Estimates, from a fitted model

Table. ML-estimated Debye temperature [K].
Ba0.13Sn0.9Se0.1Te0.87 188
Li0.3VS1.84O0.16 365
BaAgZn 158
I0.2Nb0.8 274
LaMn3In2 (Imma, no. 74) 267
Co3SbSn 295
ONdSi 392
Tb3IrBr12 134
SrMg(SiO3)2 592
Ce2Sm3Si5 (P4/mnc, no. 128) 304
Sr2CuTe0.85W0.15O6 394
Cd0.7Mg0.3Pd 259
OsO3 381
PdPt5Y 278
Cd4Pd2O 213
CsCuSb 172
Cr2SnC 374
LaGa2Au5 176
Ge3Ru3Pt2O16 531
Li4Sm6Ir6O23 370
Ho2Li2Ir5 243
CsBaInSe3 143
ZnNiAsF 279
TmP2Cu4 323